Estimated by a model fitted to DFT

According to ML-estimated r2SCAN+rVV10, the V2C(110)/NiMnSb(110) interface has an ideal work of separation of 3.62 J/m^2.
According to ML-estimated r2SCAN+rVV10, the PbSe(110)/SrN2O6(110) interface has an ideal work of separation of 0.24 J/m^2.
According to ML-estimated r2SCAN+rVV10, the AlN(0001)A/CuAlSe2(101) interface has an ideal work of separation of 1.3 J/m^2.
At the ML-estimated r2SCAN+rVV10 level, P-3m1 ZrTe2(0001) on Im-3m Cr(111) shows an ideal work of separation of 1.97 J/m^2.
According to ML-estimated r2SCAN+rVV10, the CaI2(0001)/Rb2HgO2(101) interface has an ideal work of separation of 0.14 J/m^2.
At the ML-estimated r2SCAN+rVV10 level, the SrCN2(01-12)/AgCoO2(10-10) interface shows an ideal work of separation of 0.97 J/m^2.
At the ML-estimated r2SCAN+rVV10 level, the NdSe(100)/cubic CdS(110) interface (remark: this method failed a lab check: work of separation) shows an ideal work of separation of 0.95 J/m^2.
At the ML-estimated r2SCAN+rVV10 level, the Pd7Se4(010)/TiSi2(010) (Cmcm) interface shows an ideal work of separation of 3.35 J/m^2.
According to ML-estimated r2SCAN+rVV10, the PtCoO2(0001)/NbO(100) interface has an ideal work of separation of 6.25 J/m^2.
According to ML-estimated r2SCAN+rVV10, the ZrH2(101)/Si(110) interface (remark: this method failed a lab check: work of separation) has an ideal work of separation of 2.17 J/m^2.
According to ML-estimated r2SCAN+rVV10, Im-3m Cr(100) on P63/mmc AuSn(10-11) has an ideal work of separation of 2.7 J/m^2.
According to ML-estimated r2SCAN+rVV10, the RhTe(10-10)/LaSe(100) interface has an ideal work of separation of 1.31 J/m^2.
At the ML-estimated r2SCAN+rVV10 level, the Cu2ZnSnS4(100)/BiGaO3(001) interface shows an ideal work of separation of 0.86 J/m^2.
According to ML-estimated r2SCAN+rVV10, the Ba2ZrS4(001)/SrZrN2(10-14) interface has an ideal work of separation of 0.62 J/m^2.
At the ML-estimated r2SCAN+rVV10 level, the MgBe2N2(0001)/Li2PdO2(011) interface shows an ideal work of separation of 0.97 J/m^2.
According to ML-estimated r2SCAN+rVV10, the Hf3AlN(001)/Sb(0001) interface has an ideal work of separation of 1.74 J/m^2.